Learned estimates of DFT results for possibly hypothetical materials:

ML-r²SCAN run on Al3Ir2Sr in No. 63 finished: E_f = -0.82 eV/atom